a-Ho0.6Si0.4O1.7/MoS2 monolayer interface / ML-r2SCAN with hybrid band edges (remark: a learned potential made the glass; this method failed a lab check; 4f levels left out) / conduction band offset ΔEc (positive if lower in MoS2): 3.12 eV
a-Be0.8P0.2O1.1/SiGe3 interface / ML-r2SCAN with hybrid band edges (remark: a learned potential made the glass; this method failed a lab check) / conduction band offset ΔEc (positive if lower in SiGe3): 3.87 eV
a-Hf0.6Ti0.4O1.71N0.19/4H-SiC interface / ML-r2SCAN with hybrid band edges (remark: a learned potential made the glass; this method failed a lab check) / conduction band offset ΔEc (positive if lower in 4H-SiC): -0.13 eV
a-Ca0.7Si0.3O1.3/InGaAs2 interface / ML-r2SCAN with hybrid band edges (remark: a learned potential made the glass; this method failed a lab check) / conduction band offset ΔEc (positive if lower in InGaAs2): 3.04 eV
a-Si0.6Lu0.4N1.2/4H-SiC interface / ML-r2SCAN with hybrid band edges (remark: a learned potential made the glass; this method failed a lab check) / conduction band offset ΔEc (positive if lower in 4H-SiC): 0.69 eV
a-Ge0.6In0.4O1.8/GaN interface / ML-r2SCAN with hybrid band edges (remark: a learned potential made the glass; this method failed a lab check) / conduction band offset ΔEc (positive if lower in GaN): -0.43 eV
a-Sm0.6Ga0.4O1.5/4H-SiC interface / ML-r2SCAN with hybrid band edges (remark: a learned potential made the glass; this method failed a lab check; 4f levels left out) / conduction band offset ΔEc (positive if lower in 4H-SiC): -0.21 eV
a-Ga0.8Sr0.2O1.4/4H-SiC interface / ML-r2SCAN with hybrid band edges (remark: a learned potential made the glass; this method failed a lab check) / conduction band offset ΔEc (positive if lower in 4H-SiC): -0.72 eV
a-Ti0.8Hf0.2O1.45N0.36/GaSb interface / ML-r2SCAN with hybrid band edges (remark: a learned potential made the glass; this method failed a lab check) / conduction band offset ΔEc (positive if lower in GaSb): 0.65 eV
amorphous Hf0.9Lu0.1O1.95 on 4H-SiC / ML-r2SCAN with hybrid band edges (remark: a learned potential made the glass; this method failed a lab check) / conduction band offset ΔEc (positive if lower in 4H-SiC): 0.83 eV
a-B2O3/GaP interface / ML-r2SCAN with hybrid band edges (remark: a learned potential made the glass; this method failed a lab check) / conduction band offset ΔEc (positive if lower in GaP): 3.85 eV
a-Si0.6La0.4O1.8/Ge interface / ML-r2SCAN with hybrid band edges (remark: a learned potential made the glass; this method failed a lab check) / conduction band offset ΔEc (positive if lower in Ge): 3.70 eV
amorphous P0.9La0.1O2.4 on 4H-SiC / ML-r2SCAN with hybrid band edges (remark: a learned potential made the glass; this method failed a lab check) / conduction band offset ΔEc (positive if lower in 4H-SiC): 4.71 eV
a-Ti0.6Nd0.4O1.8/GaAs interface / ML-r2SCAN with hybrid band edges (remark: a learned potential made the glass; this method failed a lab check; 4f levels left out) / conduction band offset ΔEc (positive if lower in GaAs): 1.25 eV
a-Be0.9Er0.1O1.05/GaN interface / ML-r2SCAN with hybrid band edges (remark: a learned potential made the glass; this method failed a lab check; 4f levels left out) / conduction band offset ΔEc (positive if lower in GaN): 2.75 eV
amorphous Zr0.8Ba0.2O2.1 on GaN / ML-r2SCAN with hybrid band edges (remark: a learned potential made the glass; this method failed a lab check) / conduction band offset ΔEc (positive if lower in GaN): 1.71 eV
amorphous Zn0.7Ti0.3O1.11N0.12 on monolayer WSe2 / ML-r2SCAN with hybrid band edges (remark: a learned potential made the glass; this method failed a lab check) / conduction band offset ΔEc (positive if lower in WSe2): 0.75 eV
a-Y0.8Hf0.2O1.6/GaAs interface / ML-r2SCAN with hybrid band edges (remark: a learned potential made the glass; this method failed a lab check) / conduction band offset ΔEc (positive if lower in GaAs): 1.87 eV
amorphous Ge0.9Si0.1O2 on GaN / ML-r2SCAN with hybrid band edges (remark: a learned potential made the glass; this method failed a lab check) / conduction band offset ΔEc (positive if lower in GaN): 1.14 eV
a-Y0.7Ga0.3O0.91N0.39/GaN interface / ML-r2SCAN with hybrid band edges (remark: a learned potential made the glass; this method failed a lab check) / conduction band offset ΔEc (positive if lower in GaN): 0.86 eV
a-Ho0.7Lu0.3O1.5/GaN interface / ML-r2SCAN with hybrid band edges (remark: a learned potential made the glass; this method failed a lab check; 4f levels left out) / conduction band offset ΔEc (positive if lower in GaN): 1.28 eV
amorphous Lu0.8Ga0.2O1.5 on GaN / ML-r2SCAN with hybrid band edges (remark: a learned potential made the glass; this method failed a lab check) / conduction band offset ΔEc (positive if lower in GaN): 1.16 eV
a-Be2Y2O5/Ge interface / ML-r2SCAN with hybrid band edges (remark: a learned potential made the glass; this method failed a lab check) / conduction band offset ΔEc (positive if lower in Ge): 3.12 eV
a-TiSnO4/GaN interface / ML-r2SCAN with hybrid band edges (remark: a learned potential made the glass; this method failed a lab check) / conduction band offset ΔEc (positive if lower in GaN): 0.20 eV